Estimated by a model fitted to DFT

According to surrogate r2SCAN+rVV10, MAX-phase Ti₂AlN(0001) deposited on cubic cadmium selenide (111)A (remark: this method failed a lab check: work of separation) has an interface separation energy of 2.73 J/m2. According to surrogate r2SCAN+rVV10, palladium(111) in contact with yttrium disilicate (110) (remark: this method failed a lab check: a work of adhesion's change between two substrates) has a work of interfacial separation per unit area of 1.1 J/m2. At the surrogate r2SCAN+rVV10 level, hexagonal LiPd(101̄0) deposited on orthorhombic InSbS₃(001) (remark: this method failed a lab check: work of separation) shows an interface separation energy of 1.55 J/m2. According to surrogate r2SCAN+rVV10, hexagonal vanadium phosphide (101̄0) deposited on hexagonal ZrNi₃(0001) has an interface separation energy of 3.48 J/m2. According to surrogate r2SCAN+rVV10, I4/mmm TaNi2(001) on P-3m1 Ag2BaS2(0001) (remark: this method failed a lab check: work of separation) has an interface separation energy of 1.92 J/m2. According to surrogate r2SCAN+rVV10, Pm-3m SrMg(100) on P63/mmc Tb(10-10) has an interface separation energy of 1.83 J/m2. According to surrogate r2SCAN+rVV10, Cu3Au-type PaIr₃(100) deposited on body-centered tetragonal indium(101) has an interface separation energy of 3.59 J/m2. At the surrogate r2SCAN+rVV10 level, cubic Ni₃Ge(100) deposited on trigonal hafnium ditelluride (0001) shows an interface separation energy of 1.71 J/m2. According to surrogate r2SCAN+rVV10, tetragonal chromium dioxide (101) deposited on delafossite PtCoO₂(011̄2) has an interface separation energy of 1.84 J/m2. At the surrogate r2SCAN+rVV10 level, cubic V₃Ge(100) deposited on cubic holmium monotelluride (100) shows an interface separation energy of 1.84 J/m2. According to surrogate r2SCAN+rVV10, cubic LaCd(111) deposited on trigonal platinum diselenide (0001) has an interface separation energy of 2.34 J/m2. At the surrogate r2SCAN+rVV10 level, half-Heusler TmNiSb(100) deposited on cubic sodium chloride (100) shows an interface separation energy of 0.53 J/m2. At the surrogate r2SCAN+rVV10 level, hexagonal SrPd₅(0001) deposited on rhombohedral MgB₉N(0001) (remark: this method failed a lab check: work of separation) shows an interface separation energy of 3.93 J/m2. At the surrogate r2SCAN+rVV10 level, γ-Bi₂MoO₆(100) deposited on rock-salt lithium fluoride (100) shows an interface separation energy of 0.47 J/m2. According to surrogate r2SCAN+rVV10, rhombohedral yttrium iodide (0001) deposited on tetragonal zirconia(101) has an interface separation energy of 0.33 J/m2. According to surrogate r2SCAN+rVV10, orthorhombic CaTi₂O₄(010) deposited on bcc lithium(110) has an interface separation energy of 1.74 J/m2.